Estimates, from a fitted model

Each compound, then its ML-estimated band gap [electron-volts]
barium yttrium manganese sulfide Ba3Y8MnS16 = 2.26
HoSClO3 = 5.59
As0.4P1.6Pd3S8 = 2.07
MnCl0.5O1.5 = 1.67
Pr4CeO8 = 3.13
GeV4Te0.8S7.2 = 0.31
Cu2Al0.02Ge0.98Se3 = 0.99
AlPSSe3 = 2.53